| formula | symmetry | system | functional | remark | result |
|---|---|---|---|---|---|
| amorphous Hf71Ti29 oxynitride with 16% N | - | - | ML-r2SCAN | a learned potential made the glass | static dielectric constant 23.7 |
| Cs3Ge2Br7 | I4/mmm | (110) surface, from the bulk band edges | ML-HSE06 | - | ionization potential 4.74 eV |
| TlPbTa2O5F3 | P21/c | - | ML-r2SCAN | - | estimated band gap 3.62 eV |
| La0.5Y0.5Al0.75Sc0.25O3/NaSbO3 on AgNbO3(001) | - | - | an ML model of a dielectric-dependent hybrid + SOC | this method failed a lab check | hole barrier from the first layer into the second 0.60 eV |